Machine-learning estimates, not calculations

hafnon, HfSiO4, Mo_Hf-Na_i complex; ML-estimated HSE06; reaction energy gain for Mo_Hf(+1) + Na_i(+1) → Mo_Hf–Na_i(+2) -0.15 eV
silicon, interstitial Co next to interstitial N; ML-HSE06; binding energy of the pair in charge state +1 0.89 eV